Surrogate-model predictions for real and hypothetical materials (not simulated directly)

[ML-r2SCAN] Ga solute in Al at 700 K: GB segregation free energy = -0.24 eV
[ML-r2SCAN] B in Ni at 600 K: GB segregation free energy = -1.62 eV
[ML-r2SCAN] Hg dissolved in Co (hcp) at 550 K: GB segregation free energy = -0.64 eV
[ML-r2SCAN] I solute in Al at 450 K: GB segregation free energy = -1.81 eV